| crystal | space group | system | functional | result |
|---|---|---|---|---|
| InPtPd | Pnma, #62 | (210)-oriented surface | ML-r2SCAN | chlorine adsorption energy calculated with the r²SCAN functional -0.88 eV |
| CoTe2 | P-3m1 | (10-11) surface | ML-RPBE | adsorption energy of CH₃ calculated with the RPBE functional 1.09 eV |
| Pt₄Pd₄Nb | I4/mmm, #139 | (101)-oriented surface | ML-RPBE | hydrogen adsorption energy calculated with the RPBE functional -0.43 eV |
| Co7Sb3 | P63mc | (10-10) surface | ML-r2SCAN | ΔE_ads(NH₃) at the r²SCAN level -0.77 eV |